| formula | symmetry | system | functional | result |
|---|---|---|---|---|
| EuZnSn | P63/mmc | - | ML-DFT-r2SCAN | imaginary part of the relative permittivity at 633 nm 27.1 |
| lanthanum orthotellurate | Aea2, No. 41 | - | ML-DFT-HSE06 | refraction index 1.92 |
| Ca₂Pt₂Te | Immm, No. 71 | - | ML-DFT-r2SCAN | √⟨v_F²⟩ 7.24 ×10⁵ m/s |
| Fe₃AlSe₄ | P6₃mc, No. 186 | - | ML-r²SCAN+rVV10 and r²SCAN | Fröhlich α (holes) 0.86 |
| Ba₅ZnAl₅ | P6̄m2, No. 187 | - | ML-DFT-r2SCAN | atomization energy per atom with SOC 2.92 eV atom⁻¹ |
| junction between Cd₀.₁₂₅Zn₀.₈₇₅S and ZnSe₀.₁₂₅S₀.₈₇₅ (substrate: GaAs(001)) | - | - | ML-HSE06 with spin–orbit coupling | estimated bandgap of the second layer 2.69 eV |
| Ca₃MoO₆ | R3̄, No. 148 | at 300 K | ML-DFT-r2SCAN | heat-capacity-weighted anharmonic linewidth (% of frequency) 2.01 |
| scandium oxychloride | R3̄m, No. 166 | - | ML-r²SCAN+rVV10 | hole effective mass in the ab plane 2.04 mₑ |
| Mg4VRu5 | P4/mmm | - | ML-DFT-r2SCAN | real relative permittivity (n² − k²) at 633 nm -1.5 |
| Y₄Mg₃Pt₂ | P2/m, No. 10 | - | ML-DFT-r2SCAN | ρ 6.07 g/cm³ |
| Mg₂PtGa₆ | C2/m, No. 12 | - | ML-DFT-r2SCAN | Debye temperature θD 225 K |
| tetragonal Ga₂AsP(001) [zincblende (100)]/monoclinic hafnium tritelluride (001) | - | - | ML-r²SCAN+rVV10 | minimum atom–atom distance between film and substrate 2.87 angstrom |
| HfZr₂Si₃ | P3̄m1, No. 164 | - | ML-DFT-r2SCAN | elastic stiffness constant C33 239 GPa |
| Al₇Ru₄Pt₃Rh₂ | Pc, No. 7 | - | ML-DFT-r2SCAN | DOS at the Fermi level 0.278 per eV per atom |
| Mn₆ZnCoNi₂Rh₂ | I4̄m2, No. 119 | - | ML-DFT-r2SCAN | ρλ product along the best axis 15.2 ×10⁻¹⁶ Ω m² |
| PrTiGe | Immm | - | ML-DFT-r2SCAN | width of the hyperbolic frequency range 0.000 eV |
| HfGeTe4 | Cmc21 | - | ML-r²SCAN+rVV10 and r²SCAN | polaronic hole mass 0.39 mₑ |
| MgHg4Te5 | I-4 | - | ML-r²SCAN+rVV10 | ΔE(VB1–VB2) 0.000 eV |
| cubic lead fluoride (110)/orthorhombic antimony trisulfide (101) heterointerface, fit 2 | - | - | ML-r²SCAN+rVV10 with HSE06 band edges | conduction-band edge of the film above that of the substrate 2.17 eV |
| CsCaTiCl6 | C2 | - | ML-r²SCAN+U+rVV10 shifted to the HSE06 gap | ideal solar cell efficiency for a 0.5 μm thick absorber with direct absorption only 0.8 % |
| Zn₂AlSbTe₂ | Cc, No. 9 | - | ML-r²SCAN+rVV10 and r²SCAN | maximum harvesting FOM (e31,f)²/(ε_0ε_r) 0.08 GPa |
| Ta₂NiAg₂ | C2/m, No. 12 | - | ML-DFT-r2SCAN | bulk modulus B 162 GPa |
| La₁₀Pu₄Bi₆O₃₅ | P1, No. 1 | - | ML-DFT-HSE06 | estimated minimum direct band gap 1.83 eV |
| La₂Hg₁₁Pb₅ | P6̄2m, No. 189 | - | ML-DFT-r2SCAN | DOS at the Fermi level 0.402 per eV per atom |
| Nd3SmBi20 | P4/mmm | - | ML-r²SCAN+rVV10 | R at the reflectance dip 66.0 % |
| C₁₃N₈O₃S | C2/c, No. 15 | - | ML-r²SCAN+rVV10 shifted to the HSE06 gap | optical constant n at 589 nm 2.20 |
| SrLa₂O₄ (110) surface | I4₁/a, No. 88 | - | ML-DFT-r2SCAN | mean in-plane tensile surface stress 0.09 N/m |
| cubic CuAu₃(110)/orthorhombic YGe(001) | - | - | ML-r²SCAN+rVV10 | work function of the film minus that of the substrate 1.67 eV |
| Ba₂Zn₃Ge | Fmmm, No. 69 | - | ML-DFT-r2SCAN | R(550 nm) 42.8 % |
| Zr2SbP | R3m | - | ML-DFT-r2SCAN | mean atomic volume 21.2 Å³/atom |
| Sc₃MgPt₂ | Pmc2₁, No. 26 | - | ML-DFT-r2SCAN | imaginary part of the interband dielectric function at 2 eV 16.2 |
| Cs₅LaPrSc₅ | P3m1, No. 156 | - | ML-DFT-r2SCAN | vt 1.31 km/s |